Values estimated by a neural network (not calculations).

an ML model of a dielectric-dependent hybrid + spin-orbit coupling run on β-Al1.25In0.25Ga0.5O3/β-(Al0.375Ga0.625)2O3, (001) orientation, at the in-plane lattice constant of β-Ga2O3 (remark: this method failed a lab check) finished: conduction band step from β-Al1.25In0.25Ga0.5O3 to β-Al0.75Ga1.25O3 = -0.03 eV
ML-r²SCAN run on Sc2HfAl6 (space group P6/mmm) finished: estimated VBM–CBM gap = 0.00 eV
ML-r²SCAN run on Y2V6In3GaO24 (space group I-4m2) (remark: without LO-TO splitting) finished: top zone-centre optical mode = 965 cm-1
ML-r²SCAN run on tungsten molybdenum boride (WMoB2) (space group I-4m2) finished: plasma frequency = 5.47 eV
ML-r2SCAN with hybrid band edges run on amorphous Ge0.5Y0.5O1.27N0.32 on GaN (remark: a learned potential made the glass; this method failed a lab check) finished: conduction band step from GaN to Ge0.5Y0.5O1.27N0.32 = 1.15 eV
ML-HSE run on Li15Mg10Ta2Nb3O30 (space group P2/m) finished: estimated VBM–CBM gap = 4.80 eV
ML-HSE06 + spin-orbit coupling run on In0.625Al0.1875Ga0.1875As/In0.4375Al0.5625As0.5P0.5, (001) orientation, at the in-plane lattice constant of In0.34Al0.66As (remark: this method failed a lab check) finished: valence band step from In0.4375Al0.5625As0.5P0.5 to In0.625Al0.1875Ga0.1875As = 0.46 eV
ML-r²SCAN run on amorphous Fe83B11Ti6 (remark: a learned potential made the glass) finished: density ρ = 7.28 g/cc